Neural-network predictions for possibly hypothetical materials (not calculations)

Task: estimate the ML-RPBE result for the (100) surface of NiMnTa4O12 (C2).
Answer: adsorption energy of H by RPBE 0.18 eV

Task: estimate the ML-DFT-r2SCAN result for monoclinic Sr2PtIn2 (C2/m).
Answer: resistivity at 300 K 44.4 μΩ cm

Q: What does ML-DFT-r2SCAN give for a (311)-oriented surface of cubic barium aluminum tantalate (Fm-3m) (from the bulk band edges)?
A: The ionization potential is 5.54 eV.

Q: What does ML-DFT-HSE06 give for a (110)-oriented surface of monoclinic Rb4Sr2Sc2PtO9 (C2) (from the bulk band edges)?
A: The ionization potential is 3.22 eV.